Surrogate-model predictions (not calculations):

formula & space group & functional & remark & result \\
\hline
Zr$_3$Al$_3$C$_5$(0001)/cubic ZrO$_2$(111) & - & ML-r²SCAN+rVV10 with HSE06 band edges & this method failed a lab check & φ$_{Bn}$ 0.7 eV \\
Y$_3$Bi$_2$SbC & I-42m & ML-r²SCAN+rVV10 & - & plasma frequency ω$_p$ 1.4 eV \\
YMgCo$_2$ & P2/m & ML-r²SCAN & - & plasma frequency ω$_p$ 2.8 eV \\
NiSb(10-11)/Bi$_2$Al$_4$O$_9$(100) junction & - & ML-r²SCAN+rVV10 & this method failed a lab check & work of separation 1.0 J/m2 \\